{"compound": "Y0.38La0.32Si0.3O1.221N0.286 glass", "method": "ML-hybrid DFT (HSE06)", "remark": "a learned potential made the glass", "estimated bandgap energy with band tails included [eV]": 4.2}
{"compound": "amorphous Si47Ta37Sc16 oxynitride with 30% N", "method": "ML-hybrid DFT (HSE06)", "remark": "a learned potential made the glass", "estimated bandgap energy with band tails included [eV]": 3.6}
{"compound": "amorphous Ge12S88", "method": "ML-hybrid DFT (HSE06)", "remark": "a learned potential made the glass", "estimated E_gap (excl. tail states) [eV]": 3.2}
{"compound": "Ga14Ge11Te61Se14 glass", "method": "ML-hybrid DFT (HSE06)", "remark": "a learned potential made the glass", "estimated E_gap (excl. tail states) [eV]": 1.4}
{"compound": "Si0.96Al0.04O1.183N0.531 glass", "method": "ML-hybrid DFT (HSE06)", "remark": "a learned potential made the glass", "estimated bandgap energy with band tails included [eV]": 4.8}
{"compound": "Al22Ge78 glass", "method": "ML-hybrid DFT (HSE06)", "remark": "a learned potential made the glass", "estimated E_gap (excl. tail states) [eV]": 1.9}
{"compound": "amorphous Si72Al28 oxynitride with 32% N", "method": "ML-hybrid DFT (HSE06)", "remark": "a learned potential made the glass", "estimated bandgap energy with band tails included [eV]": 4.7}
{"compound": "Si33Te58Se9 glass", "method": "ML-hybrid DFT (HSE06)", "remark": "a learned potential made the glass", "estimated E_gap (excl. tail states) [eV]": 1.9}
{"compound": "amorphous Ge15Sb24Si13Se48", "method": "ML-r2SCAN+D3", "remark": "a learned potential made the glass", "estimated E_gap (excl. tail states) [eV]": 1.4}
{"compound": "37.8Al2O3·51.9SiO2·10.4Sc2O3 glass", "method": "ML-hybrid DFT (HSE06)", "remark": "a learned potential made the glass", "estimated bandgap energy with band tails included [eV]": 5.6}
{"compound": "50.8Al2O3·33.3GeO2·15.8Ta2O5 glass", "method": "ML-hybrid DFT (HSE06)", "remark": "a learned potential made the glass", "estimated bandgap energy with band tails included [eV]": 5.0}
{"compound": "64.9SiO2·19.6Sc2O3·15.5Al2O3 glass", "method": "ML-DFT (r2SCAN)", "remark": "a learned potential made the glass", "estimated bandgap energy with band tails included [eV]": 4.3}
{"compound": "Al0.5Si0.45Ti0.05O1.572N0.118 glass", "method": "ML-hybrid DFT (HSE06)", "remark": "a learned potential made the glass", "estimated bandgap energy with band tails included [eV]": 4.1}
{"compound": "Si0.87Sr0.13O1.68N0.126 glass", "method": "ML-DFT (r2SCAN)", "remark": "a learned potential made the glass", "estimated bandgap energy with band tails included [eV]": 3.9}
{"compound": "amorphous Al49Si33La18 oxynitride with 19% N", "method": "ML-hybrid DFT (HSE06)", "remark": "a learned potential made the glass", "estimated bandgap energy with band tails included [eV]": 4.4}
{"compound": "Ge13Sb18Se7S62 glass", "method": "ML-hybrid DFT (HSE06)", "remark": "a learned potential made the glass", "estimated E_gap (excl. tail states) [eV]": 2.5}
{"compound": "Ga7Ge6S87 glass", "method": "ML-r2SCAN+D3", "remark": "a learned potential made the glass", "estimated E_gap (excl. tail states) [eV]": 2.1}
{"compound": "81.7SiO2·18.3Sc2O3 glass", "method": "ML-DFT (r2SCAN)", "remark": "a learned potential made the glass", "estimated bandgap energy with band tails included [eV]": 4.3}
{"compound": "64.9SiO2·18.9La2O3·16.2Y2O3 glass", "method": "ML-DFT (r2SCAN)", "remark": "a learned potential made the glass", "estimated bandgap energy with band tails included [eV]": 4.6}
{"compound": "amorphous Si54Al46 oxynitride with 24% N", "method": "ML-hybrid DFT (HSE06)", "remark": "a learned potential made the glass", "estimated bandgap energy with band tails included [eV]": 4.6}
{"compound": "amorphous Si85Al15 oxynitride with 22% N", "method": "ML-DFT (r2SCAN)", "remark": "a learned potential made the glass", "estimated bandgap energy with band tails included [eV]": 4.0}
{"compound": "70.1SiO2·24.7Y2O3·5.2Al2O3 glass", "method": "ML-DFT (r2SCAN)", "remark": "a learned potential made the glass", "estimated bandgap energy with band tails included [eV]": 4.7}
{"compound": "53Sc2O3·47Ta2O5 glass", "method": "ML-DFT (r2SCAN)", "remark": "a learned potential made the glass", "estimated bandgap energy with band tails included [eV]": 3.8}
{"compound": "Si0.68Al0.32O1.293N0.365 glass", "method": "ML-hybrid DFT (HSE06)", "remark": "a learned potential made the glass", "estimated bandgap energy with band tails included [eV]": 4.8}
{"compound": "Ga23As33Te44 glass", "method": "ML-hybrid DFT (HSE06)", "remark": "a learned potential made the glass", "estimated E_gap (excl. tail states) [eV]": 1.5}
{"compound": "Si0.68Al0.2Ta0.12O1.653N0.204 glass", "method": "ML-DFT (r2SCAN)", "remark": "a learned potential made the glass", "estimated bandgap energy with band tails included [eV]": 3.2}
{"compound": "a-SiTaMgON (30.5 at.% Si, 4.1 at.% Ta, 3 at.% Mg, 38 at.% O and 24.3 at.% N)", "method": "ML-hybrid DFT (HSE06)", "remark": "a learned potential made the glass", "estimated bandgap energy with band tails included [eV]": 3.5}
{"compound": "Ge15Si13As20Te48Se4 glass", "method": "ML-hybrid DFT (HSE06)", "remark": "a learned potential made the glass", "estimated E_gap (excl. tail states) [eV]": 1.5}
{"compound": "amorphous Si10Se90", "method": "ML-hybrid DFT (HSE06)", "remark": "a learned potential made the glass", "estimated E_gap (excl. tail states) [eV]": 2.4}
{"compound": "amorphous As51Se45Te4", "method": "ML-hybrid DFT (HSE06)", "remark": "a learned potential made the glass", "estimated E_gap (excl. tail states) [eV]": 2.0}
{"compound": "33.3Y2O3·34.7TiO2·32SrO glass", "method": "ML-hybrid DFT (HSE06)", "remark": "a learned potential made the glass", "estimated bandgap energy with band tails included [eV]": 4.6}
{"compound": "53SrO·37SiO2·10TiO2 glass", "method": "ML-DFT (r2SCAN)", "remark": "a learned potential made the glass", "estimated bandgap energy with band tails included [eV]": 3.7}